{"compound": "Fm-3m ScAs(100) on F-43m LiZnN(110)", "method": "ML-r2SCAN+rVV10 with HSE06 band edges", "remark": "this method failed a lab check", "electron barrier [eV]": 0.56}
{"compound": "antiperovskite La3SnC", "system": "(110) surface", "method": "ML-r²SCAN", "surface energy [J/m²]": 0.87}
{"compound": "orthorhombic Ca2Hf3N5", "space_group": "#71", "system": "(013) surface", "method": "ML-GGA-PBEsol", "work function [eV]": 2.12}
{"compound": "tetragonal Co4Al3Ni", "space_group": "#123", "method": "ML-r²SCAN", "shear modulus [GPa]": 118}